{"compound": "orthorhombic K₂Ag₅Au₅(120) slab", "space_group": "Pmmm", "method": "ML-DFT-r2SCAN", "workfunction [eV]": 3.60}